# Predictions of a model fitted to DFT (not first-principles results)

Within ML-r²SCAN+rVV10, RbKCsP [P6_3/mmc, no. 194] is found to have a formation energy of -0.34 eV/atom.
Within ML-r2SCAN, AgLa3Ge2S9 [P-1, no. 2] is found to have a formation energy of -1.46 eV/atom.
Sc3BiO6 [P2_1/c, no. 14] was studied in ML-r²SCAN+rVV10, where its formation energy equals -3.19 eV/atom.
NiW5In6 [Immm, no. 71] was studied in ML-r2SCAN, where its formation energy equals 0.26 eV/atom.
Ga10C3N6 [R3m, no. 160] was studied in ML-r2SCAN, where its formation energy equals -0.26 eV/atom.
CuMg2Si2O7 [P-42_1m, no. 113] was studied in ML-HSE06, where its formation energy equals -2.55 eV/atom.
Within ML-r2SCAN, Rh4ZnLa2As3 [P-4m2, no. 115] is found to have a formation energy of -0.98 eV/atom.
HfRhGa [P63/mmc] was studied in ML-r2SCAN, where its formation energy equals -0.82 eV/atom.